Predictions of a model fitted to DFT for known or invented materials (not calculations).

We ran ML-RPBE on SrLiGe4Ru4(10-12) (P3m1) and found that its RPBE-calculated nitrogen adsorption energy ΔE_N* is -0.35 eV.
We ran ML-r²SCAN on the (110) surface of Ge2TeO6 (P42/mnm) and found that its r²SCAN ΔE_ads(Cl) is 0.20 eV.
When Y2MnRu3(101) (Cmm2) is calculated with ML-RPBE, the RPBE-calculated carbon adsorption energy ΔE_C* is 1.01 eV.
We ran ML-r²SCAN on HfNi2Si2(001) (P4/nmm) and found that its r²SCAN ΔE_ads(H) is -0.64 eV.